Estimates from a network trained on simulations (not simulated directly):

Compound & Space group & Theory & Intrinsic resistivity at 300 K [μΩ·cm] \\
\hline
La$_{8}$ThN$_{6}$ & R-3, no. 148 & ML-r2SCAN meta-GGA & 68 \\
Si$_{2}$IrCu & R3m, no. 160 & ML-PBEsol + SOC & 21 \\
Ca$_{5}$Pd$_{2}$ & C2/c, no. 15 & ML-r2SCAN meta-GGA & 26 \\
Ti$_{3}$Zn$_{3}$W & P2$_{1}$/m, no. 11 & ML-r2SCAN meta-GGA & 80 \\
Si$_{3}$N & P6$_{3}$22, no. 182 & ML-PBEsol + SOC & 26 \\
Mn$_{4}$Ge & I4/m, no. 87 & ML-DFT (PBEsol) & 74 \\
Ti$_{3}$C$_{4}$O & Pn-3m, no. 224 & ML-DFT (PBEsol) & 30 \\
Y$_{6}$Ag$_{5}$Ge & P4bm, no. 100 & ML-r2SCAN meta-GGA & 61 \\
Y$_{5}$Hg$_{12}$Pt$_{15}$ & P4/mmm, no. 123 & ML-r2SCAN meta-GGA & 20 \\
Zr3Nb3Co4Ru2 & Cmm2 & ML-DFT (PBEsol) & 59 \\
Hf3Ni3C2O6 & Pban & ML-r2SCAN meta-GGA & 47 \\
Fe$_{7}$B$_{3}$Rh$_{6}$Pb$_{8}$ & R-3, no. 148 & ML-DFT (PBEsol) & 97 \\